Surrogate-model predictions

ML-estimated r2SCAN+rVV10 gives P-6m2 MoP(0001) on Im-3m Mo(110) an ideal work of separation (W<sub>sep</sub>) of 5.56 J/m². ML-estimated r2SCAN+rVV10 predicts that cubic sodium(110)/orthorhombic rubidium trisulfide (010) (remark: this method failed a lab check: work of separation) has an ideal work of separation (W<sub>sep</sub>) of 1.1 J/m². ML-estimated r2SCAN+rVV10 gives rhombohedral aluminum fluoride (10-11)/tetragonal Sr<sub>4</sub>As<sub>2</sub>O(101) an ideal work of separation (W<sub>sep</sub>) of 1.38 J/m². ML-estimated r2SCAN+rVV10 gives hexagonal titanium(10-10)/tetragonal TiGa<sub>3</sub>(101) an ideal work of separation (W<sub>sep</sub>) of 4.17 J/m². ML-estimated r2SCAN+rVV10 gives tetragonal thulium oxyiodide (001)/orthorhombic lanthanum gallate (100) an ideal work of separation (W<sub>sep</sub>) of 0.34 J/m². ML-estimated r2SCAN+rVV10 gives Fm-3m ThSe(100) on R-3m B13C2(01-15) an ideal work of separation (W<sub>sep</sub>) of 3.79 J/m². ML-estimated r2SCAN+rVV10 predicts that cubic SrPd<sub>2</sub>(100)/cubic vanadium(110) has an ideal work of separation (W<sub>sep</sub>) of 3.18 J/m². ML-estimated r2SCAN+rVV10 predicts that tetragonal iron platinum (101)/rhombohedral bismuth(01-12) has an ideal work of separation (W<sub>sep</sub>) of 2.17 J/m². ML-estimated r2SCAN+rVV10 predicts that cubic ruthenium aluminide (110)/cubic titanium carbide (100) has an ideal work of separation (W<sub>sep</sub>) of 3.48 J/m². ML-estimated r2SCAN+rVV10 predicts that tetragonal Zr<sub>5</sub>Te<sub>4</sub>(100)/orthorhombic Ru<sub>5</sub>Si<sub>3</sub>(010) has an ideal work of separation (W<sub>sep</sub>) of 2.14 J/m². ML-estimated r2SCAN+rVV10 gives rhenium(0001)/V-terminated vanadium aluminum carbide (0001) (211 MAX structure) (remark: this method has passed no lab check, and failed one on pairs that react) a separation work of 5.76 J/m². ML-estimated r2SCAN+rVV10 predicts that P21/m NbSe3(001) on Fm-3m Cs2PbCl6(100) (remark: this method failed a lab check: work of separation) has an ideal work of separation (W<sub>sep</sub>) of 0.19 J/m².